Estimates for ideal, clean interfaces

ML-r²SCAN+rVV10 predicts that orthorhombic NbB(010)/rhombohedral RbDyO₂(0001) (remark: this method failed a lab check: work of separation) has an interfacial work of separation of 0.39 J m-2.
ML-r²SCAN+rVV10 gives P63/mmc Ta2GaC(0001) on I-42d ZnCN2(110) (remark: this method failed a lab check: work of separation) an interfacial work of separation of 1.75 J m-2.
ML-r²SCAN+rVV10 gives rhombohedral PdCoO₂(0001)/orthorhombic CsS(010) (remark: this method failed a lab check: work of separation) an interfacial work of separation of 1.48 J m-2.
ML-r²SCAN+rVV10 gives cubic KI(110)/orthorhombic Ba₂ZnAs₂(010) an interfacial work of separation of 0.43 J m-2.
ML-r²SCAN+rVV10 gives cubic Nb(110)/cubic Ag₃PO₄(100) (remark: this method failed a lab check: work of separation) an interfacial work of separation of 3.5 J m-2.
ML-r²SCAN+rVV10 predicts that cubic Al(100)/orthorhombic Ni₂Si(101) has an interfacial work of separation of 3.28 J m-2.
ML-r²SCAN+rVV10 gives P4/nmm WO3(001) on P-3m1 AgScSe2(10-12) an interfacial work of separation of 0.44 J m-2.
ML-r²SCAN+rVV10 gives Pm-3m NbRh3(110) on R-3m Bi2Te3(0001) (remark: this method failed a lab check: work of separation) an interfacial work of separation of 2.15 J m-2.
ML-r²SCAN+rVV10 gives hexagonal Ru(0001)/orthorhombic ZrTe₅(010) an interfacial work of separation of 1.37 J m-2.
ML-r²SCAN+rVV10 gives Fm-3m Li2O(111) on C2/c LaNbO4(010) an interfacial work of separation of 0.53 J m-2.
ML-r²SCAN+rVV10 gives tetragonal AlGaAs₂(100) [zincblende (110)]/cubic CsCl(110) an interfacial work of separation of 0.4 J m-2.
ML-r²SCAN+rVV10 predicts that monoclinic SnNb₂O₆(001)/trigonal SrMg₂Bi₂(101̄1) has an interfacial work of separation of 1.17 J m-2.
ML-r²SCAN+rVV10 predicts that cubic Th(111)/orthorhombic LaYO₃(100) (remark: this method failed a lab check: work of separation) has an interfacial work of separation of 1.52 J m-2.
ML-r²SCAN+rVV10 predicts that trigonal Pr₂O₂S(011̄1)/hexagonal MgTe(112̄0) has an interfacial work of separation of 0.52 J m-2.
ML-r²SCAN+rVV10 predicts that monoclinic PrCuS₂(001)/rhombohedral KLaO₂(0001) has an interfacial work of separation of 0.39 J m-2.
ML-r²SCAN+rVV10 predicts that cubic HoMg(100)/cubic CaF₂(110) (remark: this method failed a lab check: work of separation) has an interfacial work of separation of 1.17 J m-2.
ML-r²SCAN+rVV10 gives cubic PbSe(111)/orthorhombic LaAsTe(001) an interfacial work of separation of 1.27 J m-2.
ML-r²SCAN+rVV10 gives cubic GaAs(111)B/cubic AlP(111)A an interfacial work of separation of 2.64 J m-2.
ML-r²SCAN+rVV10 predicts that cubic SiGe(110)/cubic BP(110) has an interfacial work of separation of 2.08 J m-2.
ML-r²SCAN+rVV10 gives P-3m1 HfTe2(0001) on P42/mnm ZnF2(110) (remark: this method failed a lab check: work of separation) an interfacial work of separation of 0.3 J m-2.
ML-r²SCAN+rVV10 gives tetragonal NbGa₃(001)/cubic YZn(100) an interfacial work of separation of 2.81 J m-2.
ML-r²SCAN+rVV10 gives Co(0001)/MnP-type NiGe(210) (remark: this method has passed no lab check, and failed one on pairs that react) an interfacial work of separation of 2.85 J m-2.
ML-r²SCAN+rVV10 predicts that cubic NbRh₃(110)/hexagonal Cd(0001) has an interfacial work of separation of 2.93 J m-2.
ML-r²SCAN+rVV10 predicts that Fm-3m ThGe(100) on P63/mmc Os(10-10) has an interfacial work of separation of 4.34 J m-2.